Ac₃La₂YP₆ (I4₁22) by ML-HSE06 with spin-orbit coupling where it matters, averaged at 300 K, over all directions -> average hole effective mass (HSE06) 0.36 m_e
BaCo electrode on a-HfO₂, with 7 interfacial O atoms per nm² by ML-r2SCAN (remark: a learned potential made the glass; this method failed a lab check) -> effective gate work function φ_m,eff 3.43 eV
O impurity in Ru at T = 500 K by ML-r2SCAN -> GB segregation free energy -1.48 eV
Hf₃PdPtAuAl₂Sb (P3m1) by ML-r2SCAN -> shear modulus of elasticity 68 GPa
Nb (Im-3m), dilute Fe dopant by ML-r2SCAN -> heat of solution with respect to the pure elemental solute 0.38 eV
Y₉H₇C₉S₁₁N₄ (Cc) by ML-r2SCAN and r2SCAN+rVV10 -> ε_s 12.3
CsRbPd12Se2S2 (F-43m) by ML-r2SCAN -> Drude plasma frequency 2.17 eV
Zr₂Y (Pnnm), (100) facet by ML-r2SCAN -> work function Φ 3.09 eV
orthorhombic CdTiO₃ (Pnma) by ML-r2SCAN -> conduction-band effective mass 0.84 m_e
Ga (Pm-3n), dilute Ca dopant by ML-r2SCAN -> heat of solution with respect to the pure elemental solute -0.70 eV
RbAgAu2S2 (C2/m) by ML-QSGW -> estimated bandgap energy 3.16 eV
non-crystalline (La₂O₃)₀.₃₈₉(SrO)₀.₆₁₁ by ML-r2SCAN (remark: a learned potential made the glass) -> static dielectric constant 19.7
ZrGeO4 (I41/amd), Nb on Zr's site by ML-r2SCAN (remark: further charges may be stable) -> (0/-) acceptor level above the valence band 5.43 eV
Zn₂GeO₄ (I4/mmm), (110) facet by an ML model of the study of adsorption in HSE06 (starting from r2SCAN's structures) -> F adsorption energy (HSE06) 1.40 eV
InGaP (In content 12.5%)/AlGaP (Al content 25%) heterojunction grown on AlAs₀.₁₈₇₅P₀.₈₁₂₅(001) by ML-HSE06 + SOC (remark: this method failed a lab check) -> electron barrier from In₀.₁₂₅Ga₀.₈₇₅P into Al₀.₂₅Ga₀.₇₅P -0.19 eV
Rh₆Ga₁₉ (C2/m) by ML-r2SCAN -> Drude plasma frequency 2.88 eV
Y₃Ga₅PbO₁₄ (P2₁) by ML-r2SCAN -> formation energy from the elements -2.53 eV per atom
Sr₃Mg₆ZnIn₇Ag₅ (P222₁) by ML-r2SCAN -> Drude plasma frequency 4.44 eV
K₃LiGe₂Si₂ (Pnma), (001) facet by ML-r2SCAN -> ionization energy 2.46 eV
La₃GaSe₂ (Immm), (123) facet by ML-r2SCAN+rVV10 -> work function Φ 3.09 eV
Bi3CoO6 (Cmc21) by ML-HSE06 -> electronic part of the relative permittivity (ε_el) 5.93
orthorhombic lanthanum lutetium oxide (100)/hexagonal gallium(II) sulfide (0001) junction by ML-r2SCAN+rVV10 with HSE06 band edges -> hole barrier from LaLuO₃ into GaS -0.27 eV
orthorhombic barium magnesium fluoride (010)/cubic calcium fluoride (111) junction, fit 2 by ML-r2SCAN+rVV10 with HSE06 band edges -> hole barrier from BaMgF₄ into CaF₂ -0.46 eV
SnAs₃ (R-3m), (0001) facet by ML-r2SCAN+rVV10 -> work function Φ 4.66 eV